{"formula": "ordered Hf2MnAl0.5In1.5Fe", "sg": "P4/mmm", "xc": "ML-r2SCAN", "shear modulus [GPa]": 56}
{"formula": "Na2RbCsOI2", "sg": "I4mm", "xc": "ML-r²SCAN+rVV10", "hole mass [m_e]": 3.7}
{"formula": "RhAg6Ba12", "sg": "Im-3", "xc": "ML-r2SCAN", "formation energy [eV per atom]": -0.15}
{"formula": "C10H6Br6IrN2", "sg": "P-4b2", "xc": "ML-r²SCAN+rVV10", "remark": "without LO-TO splitting", "highest zone-center phonon [cm⁻¹]": 3199}
{"formula": "Nb35AlO36", "sg": "Pmmm", "xc": "ML-r2SCAN", "bulk modulus [GPa]": 260}
{"formula": "Ag2Sm2TeS3", "sg": "C2", "xc": "ML-r²SCAN and r²SCAN+rVV10", "static dielectric constant": 16.1}
{"formula": "W2B/4H-SiC(000-1) metal-semiconductor junction", "xc": "ML-r2SCAN", "interface energy [J/m²]": 2.84}
{"formula": "MnCaSi3Br4Cl8", "sg": "C2", "xc": "ML-HSE06", "predicted band gap [eV]": 4.64}
{"formula": "PtZn4Ba", "sg": "P-42m", "xc": "ML-r2SCAN", "predicted band gap [eV]": 0.00}
{"formula": "AlNdBaSe4", "sg": "C2/m", "case": "Ba diffusion via vacancies, ion charge: 2, path: the easiest", "xc": "ML-r²SCAN+rVV10 on a learned potential's paths", "migration barrier [eV]": 1.03}
{"formula": "Bi6Co4CaSb6", "sg": "Im-3", "xc": "ML-r2SCAN", "plasma frequency [eV]": 2.05}
{"formula": "amorphous SiO2–HfO2 dielectric stack whose Be–La–O interlayer contains 3.6×10¹⁴ cations per square centimetre (50% Be and 50% La)", "xc": "ML-r2SCAN", "remark": "a learned potential made the glass; this method failed a lab check; the HfO2 is largely crystalline", "threshold shift [V]": -0.354}
{"formula": "Cs3Na5I2Br6", "sg": "P42/m", "xc": "ML-r²SCAN+rVV10", "electron effective mass [electron masses]": 0.36}
{"formula": "CdYLiTe3", "sg": "Cmcm", "xc": "ML-r²SCAN+rVV10", "remark": "without LO-TO splitting", "highest zone-center phonon [cm⁻¹]": 269}
{"formula": "R-3m GeSb2Te4(0001) on R-3m AgInO2(11-20)", "xc": "ML-r²SCAN+rVV10", "remark": "this method failed a lab check", "work of separation [J/m²]": 0.54}
{"formula": "Al(111) in contact with NaCl(110)", "xc": "ML-r²SCAN+rVV10", "remark": "this method failed a lab check", "work of separation [J/m²]": 0.32}